Surrogate-model predictions for real and hypothetical materials:

Task: estimate the ML-r²SCAN+rVV10 result for the (151) surface of Sr3LaSe4 (space group Cmmm).
Answer: surface formation energy 0.61 J/m²

Q: What does ML-r²SCAN give for a (101̄) slab of Rh₇V₃ (space group C2/m)?
A: The surface formation energy is 2.68 J/m².

Task: estimate the ML-r²SCAN+rVV10 result for a (110) slab of FeZn (space group Pnma).
Answer: surface formation energy 1.73 J/m²

Q: What does ML-r²SCAN give for the (10-12) surface of BaCu2Ge (space group P63/mmc)?
A: The surface formation energy is 0.80 J/m².

Q: What does ML-r²SCAN give for a (001) slab of Bi₄O₁₄WYb₂ (space group P1̄)?
A: The surface formation energy is 0.62 J/m².

Q: What does ML-r²SCAN give for a (100) slab of InLa₇LiRh₃ (space group I4/mmm)?
A: The surface formation energy is 0.73 J/m².

Task: estimate the ML-r²SCAN+rVV10 result for a (301) slab of AlPt₂Tb (space group Pnma).
Answer: surface formation energy 1.71 J/m²

Q: What does ML-r²SCAN give for a (411) slab of BiCa₁₂Ni₆ (space group Im3̄)?
A: The surface formation energy is 0.68 J/m².

Q: What does ML-r²SCAN give for a (201) slab of O₅PtSn₃ (space group P2/m)?
A: The surface formation energy is 0.63 J/m².

Q: What does ML-r²SCAN give for a (010) slab of Cs₄KS₇SrZn (space group Cm)?
A: The surface formation energy is 0.24 J/m².

Task: estimate the ML-r²SCAN result for the (110) surface of Y7Bi16Sb (space group Cm).
Answer: surface formation energy 0.52 J/m²

Q: What does ML-r²SCAN give for the (100) surface of Ra8Hg4Sn3Bi (space group Pm-3m)?
A: The surface formation energy is 0.42 J/m².